Surrogate-model predictions

* tetragonal HgCdTe2(100) [zincblende (110)] with a cubic Cu3Au(111) overlayer: ML-predicted r2SCAN+rVV10 (remark: this method failed a lab check: work of separation) ideal work of separation 1.17 J/m^2
* Pm-3m NdZn(100) on I-42d SiO2(001): ML-predicted r2SCAN+rVV10 (remark: this method failed a lab check: work of separation) ideal work of separation 2.67 J/m^2
* Ba(110) on IrO2(101) (rutile structure): ML-predicted r2SCAN+rVV10 (remark: this method has passed no lab check, and failed one on pairs that react) ideal work of separation 3.14 J/m^2
* tetragonal PdHg(101) with a tetragonal molybdenum dioxide (001) overlayer: ML-predicted r2SCAN+rVV10 ideal work of separation 1.4 J/m^2
* Fm-3m Pt(110) on Fm-3m K2Te(110): ML-predicted r2SCAN+rVV10 (remark: this method failed a lab check: work of separation) ideal work of separation 1.5 J/m^2
* hexagonal beryllium(10-11) with an orthorhombic platinum digermanide (010) overlayer: ML-predicted r2SCAN+rVV10 ideal work of separation 2.21 J/m^2
* half-Heusler LiAlSi(110) with a tetragonal copper indium diselenide (101) overlayer: ML-predicted r2SCAN+rVV10 ideal work of separation 1.05 J/m^2
* hexagonal sodium peroxide (10-10) with a cubic antiperovskite Na3OCl(110) overlayer: ML-predicted r2SCAN+rVV10 ideal work of separation 1.21 J/m^2
* Pm-3n Nb3Te(111) on P63/mmc NbSe2(0001): ML-predicted r2SCAN+rVV10 ideal work of separation 2.1 J/m^2
* AgMg(110) on O-ended PtCoO2(01−11) (delafossite structure): ML-predicted r2SCAN+rVV10 (remark: this method has passed no lab check, and failed one on pairs that react) ideal work of separation 2.55 J/m^2
* tetragonal niobium arsenide (103) with an orthorhombic Ru4Si3(001) overlayer: ML-predicted r2SCAN+rVV10 ideal work of separation 2.66 J/m^2
* Pnma Cs2S(100) on P2/c YTaO4(001): ML-predicted r2SCAN+rVV10 ideal work of separation 0.4 J/m^2
* wurtzite-stannite Cu2MgSiS4(010) with a trigonal CaZn2P2(10-11) overlayer: ML-predicted r2SCAN+rVV10 ideal work of separation 0.46 J/m^2
* cerium(001)–Sn-terminated 211 MAX-type titanium tin carbide (0001) interface: ML-predicted r2SCAN+rVV10 (remark: this method has passed no lab check, and failed one on pairs that react) ideal work of separation 2.81 J/m^2
* antifluorite diiridium phosphide (100) with a monoclinic Pd7Se2(10-1) overlayer: ML-predicted r2SCAN+rVV10 ideal work of separation 3.4 J/m^2
* cubic Li2AgSb(110) with a hexagonal copper(II) sulfide (0001) overlayer: ML-predicted r2SCAN+rVV10 (remark: this method failed a lab check: work of separation) ideal work of separation 1.15 J/m^2
* Fm-3m SrO(100) on Fd-3m MgSc2S4(110): ML-predicted r2SCAN+rVV10 ideal work of separation 0.82 J/m^2
* P63/mcm Hf5Si3(0001) on P6/mmm AlB2(0001): ML-predicted r2SCAN+rVV10 ideal work of separation 3.71 J/m^2
* monoclinic strontium metasilicate (100) with a B2 TbZn(100) overlayer: ML-predicted r2SCAN+rVV10 (remark: this method failed a lab check: work of separation) ideal work of separation 1.2 J/m^2
* P63/mmc Pt2B(0001) on R-3c LaAlO3(11-20): ML-predicted r2SCAN+rVV10 (remark: this method failed a lab check: work of separation) ideal work of separation 1.34 J/m^2
* titanium disilicide (111) [Fddd] with a hexagonal strontium(0001) overlayer: ML-predicted r2SCAN+rVV10 ideal work of separation 1.88 J/m^2
* tetragonal Hf3Te2(001) with a hexagonal molybdenum monocarbide (10-11) overlayer: ML-predicted r2SCAN+rVV10 ideal work of separation 1.21 J/m^2
* cubic LaPt2(110) with a hexagonal titanium(0001) overlayer: ML-predicted r2SCAN+rVV10 ideal work of separation 4.01 J/m^2
* rhombohedral Ti5Al2C3(0001) with a cubic Cu3Au(111) overlayer: ML-predicted r2SCAN+rVV10 ideal work of separation 4.03 J/m^2
* orthorhombic potassium peroxide (111) with a hexagonal zirconium diboride (0001) overlayer: ML-predicted r2SCAN+rVV10 (remark: this method failed a lab check: work of separation) ideal work of separation 0.7 J/m^2
* tetragonal scandium vanadate (101) with a cubic aluminum phosphide (110) overlayer: ML-predicted r2SCAN+rVV10 ideal work of separation 0.94 J/m^2
* Fm-3m SrO(100) on R-3m GeSb2Te4(0001): ML-predicted r2SCAN+rVV10 ideal work of separation 0.37 J/m^2
* orthorhombic iridium monosilicide (101) with a FeB-type zirconium monogermanide (110) overlayer: ML-predicted r2SCAN+rVV10 ideal work of separation 2.89 J/m^2
* Pm-3m TmIn3(110) on Pm-3n V3Si(100): ML-predicted r2SCAN+rVV10 ideal work of separation 2.78 J/m^2
* Fm-3m CaF2(111) on Pmn21 Cu2CdSiSe4(010): ML-predicted r2SCAN+rVV10 ideal work of separation 0.33 J/m^2
* cubic yttrium dihydride (110) with a cubic yttrium dodecaboride (110) overlayer: ML-predicted r2SCAN+rVV10 ideal work of separation 3.12 J/m^2
* P-6m2 WN(10-10) on Pm-3m SrMg(100): ML-predicted r2SCAN+rVV10 ideal work of separation 2.22 J/m^2